# A fitted model's guesses for real and hypothetical materials

## SrNi2O3 [C2/c]
ML-PBEsol+U results
ion-clamped dielectric constant: 5.7

## C<sub>18</sub>H<sub>14</sub>BrNO<sub>2</sub> [P-1, No. 2]
ML-r2SCAN results
ion-clamped dielectric constant: 3.1

## Sc(NH3)Br3 [P-1]
ML-r2SCAN and r2SCAN+rVV10 results
ion-clamped dielectric constant: 3.3

## AlBr<sub>3</sub> [C2/m, No. 12]
ML-r2SCAN results
high-frequency dielectric constant ε<sub>∞</sub> (r2SCAN): 3.4

## GdNbAl4Tl4Ni2O18 [P-1]
ML-HSE06 results
ion-clamped dielectric constant: 4.8

## As<sub>4</sub>MgSn<sub>2</sub>Zn [I-4, No. 82]
ML-r2SCAN results
ion-clamped dielectric constant: 12

## Dy<sub>2</sub>Ge<sub>3</sub>MgRb<sub>6</sub>S<sub>13</sub> [P2<sub>1</sub>, No. 4]
ML-r2SCAN results
high-frequency dielectric constant ε<sub>∞</sub> (r2SCAN): 4.1

## Fr<sub>2</sub>SSe<sub>14</sub> [Cmc2<sub>1</sub>, No. 36]
ML-HSE06, on the structure from r2SCAN+rVV10 results
high-frequency dielectric constant (HSE06): 5.8

## Pr2SnO5 [P21/c]
ML-PBEsol results
ion-clamped dielectric constant: 4.6

## Lu<sub>2</sub>S<sub>2</sub>Se [Immm, No. 71]
ML-r2SCAN results
ion-clamped dielectric constant: 5.9

## MgV2F12 [P31c]
ML-HSE06 results
ion-clamped dielectric constant: 2.3

## CaO<sub>4</sub>SiSr [P-1, No. 2]
ML-r2SCAN results
ion-clamped dielectric constant: 2.9

## (CH3Cl)2(Cl2) [P21/c]
ML-r2SCAN results
high-frequency dielectric constant ε<sub>∞</sub> (r2SCAN): 2.8

## O<sub>6</sub>Ta<sub>2</sub>Zn [P321, No. 150]
ML-r2SCAN results
ion-clamped dielectric constant: 5.2

## Ac<sub>2</sub>CoCrO<sub>6</sub> [P2<sub>1</sub>/c, No. 14]
ML-HSE06 results
ion-clamped dielectric constant: 5.4

## Ba<sub>2</sub>Br<sub>6</sub>CaCu<sub>2</sub>F<sub>6</sub>Mg [P2<sub>1</sub>/c, No. 14]
ML-PBEsol+U results
ion-clamped dielectric constant: 3.6

## Cu<sub>2</sub>O<sub>8</sub>Pt<sub>3</sub> [C2/m, No. 12]
ML-HSE06 results
ion-clamped dielectric constant: 6.3

## AlCa<sub>2</sub>LaO<sub>6</sub> [R-3, No. 148]
ML-HSE06 results
ion-clamped dielectric constant: 3.7

## BaCu<sub>2</sub>O<sub>3</sub> [Pmmn, No. 59]
ML-HSE06, on the structure from r2SCAN+U+rVV10 results
ion-clamped dielectric constant: 4.8

## Br<sub>2</sub>F<sub>10</sub>Si [P2<sub>1</sub>/c, No. 14]
ML-HSE06 results
ion-clamped dielectric constant: 2.2

## Gd<sub>2</sub>MgO<sub>6</sub>Ru [Ama2, No. 40]
ML-r2SCAN and HSE06 results
ion-clamped dielectric constant: 4.6

## Cs4NaAgBi2 [C2/m]
ML-r2SCAN results
high-frequency dielectric constant ε<sub>∞</sub> (r2SCAN): 7.0

## Na2S [P63/mmc]
ML-HSE06 results
ion-clamped dielectric constant: 3.6

## Sr2ScUS6 [P21/c]
ML-r2SCAN results
high-frequency dielectric constant ε<sub>∞</sub> (r2SCAN): 6.4